Machine-learning estimates, not calculations

According to estimated r2SCAN+rVV10, MoO₂(10-1) [P2₁/c] on BaNbO₃(111) [Pm-3m] has a work of separation of 3.1 J/m².
According to estimated r2SCAN+rVV10, Co₂Si(001) [Pnma] on Ta₂Si(101) [I4/mcm] has a work of separation of 4.6 J/m².